Surrogate-model predictions

According to ML-predicted r2SCAN+rVV10, Pmmn Cu3Sn(001) on P63/mmc Be(10-11) has a work of separation W_sep of 2.24 J m⁻².

According to ML-predicted r2SCAN+rVV10, P6_3/mmc AuSn (10-10)/Pmmn Cu3Sn (021) has a work of separation W_sep of 1.77 J m⁻².